Estimated by a model fitted to DFT

- diamond cubic Si in Fd-3m, complex of Pd substituting for Si and a F_i interstitial: ML-predicted HSE06 binding energy (positive if they attract) (between neutral defects) 1.34 eV